Estimated by a model fitted to DFT

Formula, Functional, W_sep [J/m2]
film of CuInTe2(103) on AgGaTe2(103), ML-r²SCAN+rVV10, 1.25
Pmn21 Ag3PSe4(010) on I-42m Ag2BaGeS4(100), ML-r²SCAN+rVV10, 0.46